Machine-learning estimates, not calculations

Within ML-HSE06, C on O's site next to Sc on Si's site in α-quartz SiO2 (remark: shallow levels aren't counted) is found to have a location of ε(+1/0) above the valence band edge of 3.92 eV. A nearest-neighbor pair of a vacant Te site and K replacing a Cd atom in zinc-blende CdTe was studied in estimated HSE06, where its binding energy (positive if they attract) (K_Cd(-1) + v_Te(+2) → K_Cd–v_Te(+1)) equals 1.14 eV. Within estimated HSE06, N on the Se sublattice with interstitial Cu as its nearest neighbour in zinc-blende ZnSe is found to have a binding energy with the Fermi level at the conduction band's bottom of 0.74 eV. Substitutional selenium on the arsenic sublattice paired with interstitial copper in zinc-blende GaAs [F-43m] was studied in ML-HSE06, where its fixed-charge binding energy for Se_As(+1) + Cu_i(-1) → Se_As–Cu_i(0) equals 0.58 eV. The Sc_Ga-Ti_Ga pair in wurtzite GaN was studied in ML-estimated HSE06, where its charge-neutral pair binding energy equals 0.13 eV. Interstitial Be next to interstitial Ni in zinc-blende GaSb was studied in ML-estimated HSE06, where its reaction energy gain for Be_i(0) + Ni_i(0) → Be_i–Ni_i(0) equals 0.29 eV. Within ML-estimated HSE06, interstitial Ni as a nearest neighbour of a single Li interstitial in monoclinic HfO2 is found to have a binding energy evaluated at the host's own trapped hole's level of -0.56 eV. Within ML-predicted HSE06, Se substituting for Si next to the Ga-on-Si substitution in 4H-SiC is found to have a complex binding energy with E_F at the conduction band's bottom of 0.13 eV. Within ML-HSE06, a complex of a fluorine atom occupying a carbon site and a lithium interstitial in diamond (remark: shallow levels aren't counted) is found to have a transition level above valence band (-1/-2) of 4.77 eV. Within ML-estimated HSE06, Be on Al's site next to Re on Al's site in wurtzite AlN is found to have a binding energy (positive if they attract) (between neutral defects) of 3.01 eV. Mg on Zr's site next to interstitial O in monoclinic ZrO2 [P21/c] was studied in surrogate HSE06, where its stabilization energy of the pair in Mg_Zr(0) + O_i(0) → Mg_Zr–O_i(0) equals 1.25 eV. Within ML-HSE06, F on O's site next to interstitial Ni in rutile SnO2 [P42/mnm] is found to have a complex binding energy, F_O(+1) + Ni_i(0) → F_O–Ni_i(+1) of 0.27 eV. Within surrogate HSE06, the nearest-neighbour pair of the Cr interstitial and the P-on-O substitution in rhombohedral LaAlO3 [R-3c] is found to have a binding energy (positive if they attract) (P_O(+1) + Cr_i(+2) → P_O–Cr_i(+3)) of 1.04 eV. Within ML-predicted HSE06, Be on Ga's site next to Sr on Ga's site in β-Ga2O3 [C2/m] is found to have a binding energy with pair and constituents neutral of 1.29 eV. A complex of an Ag_Si substitution and Pt replacing a Si atom in silicon was studied in estimated HSE06, where its binding energy of the pair in charge state 0 equals 1.54 eV. Vacancy-assisted C on Co sites (with V_Co) in CoSi2 (fluorite-type) was studied in surrogate r2SCAN, where its activation energy for migration equals 2.76 eV. The Te_Ge-Na_i complex in germanium was studied in surrogate HSE06 (remark: shallow levels aren't counted), where its ε(+3/+1) above the valence band maximum equals 0.41 eV. Vanadium migration by the interstitial mechanism in WS2 [P63/mmc] (bulk 2H, charge +1) was studied in ML-estimated HSE06, where its migration barrier equals 1.09 eV. Lu at an Al site paired with Mg in place of one Al atom in α-Al2O3 was studied in ML-estimated HSE06 (remark: shallow levels aren't counted), where its transition level for +1/0 relative to the VBM equals 0.39 eV. Within surrogate HSE06, interstitial Pt atoms carrying total charge 0 in bixbyite Sc2O3 is found to have a hopping barrier for long-range diffusion of 1.5 eV. F at a site normally held by S with N at an interstitial site as its nearest neighbour in bulk 2H-MoS2 was studied in ML-HSE06 (remark: shallow levels aren't counted), where its transition level below conduction band (+1/0) equals 1.41 eV. Ga on Cu's site next to interstitial N in cuprite Cu2O was studied in ML-predicted HSE06, where its binding energy, neutral complex from neutral partners equals 1.29 eV. The 1NN complex of Cu substituting for Hf with N occupying one O site in HfSiO4 [I41/amd] was studied in ML-HSE06, where its binding energy (positive if they attract) (Cu_Hf(-1) + N_O(+2) → Cu_Hf–N_O(+1)) equals 3.75 eV. Within ML-predicted r2SCAN, W_Al + V_Al complex, q = 0 in zinc-blende AlAs is found to have a hopping barrier for long-range diffusion of 2.22 eV.